Estimated by a model fitted to DFT

## Pnma LaCrO3(100) on R3c BiFeO3(11-20)
estimated r2SCAN+rVV10 results
work of separation: 2.67 J/m²

## P-3m1 Co2AlSi2(0001) on Fm-3m Na2Te(111)
estimated r2SCAN+rVV10 results
remark: this method failed a lab check: work of separation
work of separation: 0.49 J/m²

## cubic Co₂MnSi(211)/tetragonal Sn(110) stack
estimated r2SCAN+rVV10 results
work of separation: 2.48 J/m²

## NaCl-type NdTe(100)/trigonal La₂O₂S(011̄1) stack
estimated r2SCAN+rVV10 results
remark: this method failed a lab check: work of separation
work of separation: 0.67 J/m²

## monoclinic Nb₆C₅(111̄)/B2 ThTe(111) stack
estimated r2SCAN+rVV10 results
work of separation: 3.05 J/m²

## Fd-3m LiGa(100) on Fm-3m CaSe(100)
estimated r2SCAN+rVV10 results
remark: this method failed a lab check: work of separation
work of separation: 0.88 J/m²

## rutile-type RuO₂(101)/tetragonal MnAl(001) stack
estimated r2SCAN+rVV10 results
work of separation: 3.93 J/m²

## orthorhombic FeSe₂(101)/tetragonal LaOBr(001) stack
estimated r2SCAN+rVV10 results
work of separation: 0.58 J/m²